Rough figures, taken from calculations and perturbed at random

approximate DFT-HSE06 gives a nearest-neighbor N_i–P_Si pair in 4H-silicon carbide a transition level ε(2+/+) measured from the VBM of 0.04 eV.
approximate DFT-HSE06 predicts that a nearest-neighbor F_i–Y_Hf pair in baddeleyite-type hafnia (remark: Y_Hf–F_i(+1) can rearrange into a lower defect; Y_Hf–F_i(+1) is lower with its parts further apart; the host may rearrange around Y_Hf–F_i(+1); a lower state of Y_Hf–F_i(+1) may be missing; Y_Hf–F_i(0) can rearrange into a lower defect; the host may rearrange around Y_Hf–F_i(0); Y_Hf–F_i can rearrange into a lower defect) has a transition level ε(+/0) measured from the VBM of -0.2 eV.
approximate DFT-HSE06 predicts that a nearest-neighbor v_N–Ge_Al pair in aluminum nitride (remark: Ge_Al–v_N(-4) may not be converged; a lower state of Ge_Al–v_N(-3) may be missing) has a transition level ε(3-/4-) measured from the VBM of 5.49 eV.
approximate DFT-HSE06 gives a nearest-neighbor Si_Al–Hf_Al pair in θ-aluminum oxide in C2/m, No. 12 a transition level ε(0/-) measured from the VBM of 6.21 eV.